ML estimates for known or invented materials (not first-principles results):

ML-r²SCAN run on SrZnO2 (R-3m) finished: estimated a_V (lowest direct gap) = -2.24 eV
ML-r²SCAN run on Ag2 Ca4 Pt13 Sc3 Ta2 (Pm) finished: v_F,rms = 4.34 ×10⁵ m/s